Machine-learning estimates for possibly hypothetical materials (not simulated directly).

## La<sub>5</sub>Ni<sub>2</sub>Si in I4/mcm, no. 140
ML-DFT (r2SCAN) results
volume dependence of the magnetic moment, ∂ln m/∂ln V: 4.24

## CsFeTe<sub>2</sub> in P-3m1, no. 164
ML-r²SCAN+rVV10 results
volume dependence of the magnetic moment, ∂ln m/∂ln V: 0.17

## LaCu<sub>4</sub>Sb<sub>3</sub> in P4/mmm, no. 123
ML-DFT (r2SCAN) results
volume dependence of the magnetic moment, ∂ln m/∂ln V: 0.86

## CrMn<sub>2</sub> in Pnma, no. 62
ML-DFT (r2SCAN) results
volume dependence of the magnetic moment, ∂ln m/∂ln V: 0.81

## CsMg3CrSe3F21 in P2
ML-r²SCAN+U results
volume dependence of the magnetic moment, ∂ln m/∂ln V: -0.01

## Mn<sub>3</sub>Sb<sub>4</sub>(C<sub>2</sub>H<sub>4</sub>)<sub>2</sub>(OH)<sub>2</sub>S<sub>8</sub> in P-1, no. 2
ML-r²SCAN+rVV10 results
volume dependence of the magnetic moment, ∂ln m/∂ln V: 0.02

## Li<sub>4</sub>FeRhO<sub>6</sub> in C2, no. 5
ML-r²SCAN+U results
volume dependence of the magnetic moment, ∂ln m/∂ln V: 0.19

## Co4Pt3 in I4/mmm
ML-DFT (r2SCAN) results
volume dependence of the magnetic moment, ∂ln m/∂ln V: 0.39

## Hf3Co2Au in P4/mmm
ML-DFT (r2SCAN) results
volume dependence of the magnetic moment, ∂ln m/∂ln V: 1.18

## Gd<sub>2</sub>SO<sub>6</sub> in P2<sub>1</sub>2<sub>1</sub>2<sub>1</sub>, no. 19
ML-DFT (r2SCAN) results
volume dependence of the magnetic moment, ∂ln m/∂ln V: 0.02

## NbCo<sub>4</sub>Sn in F-43m, no. 216
ML-DFT (r2SCAN) results
volume dependence of the magnetic moment, ∂ln m/∂ln V: 1.32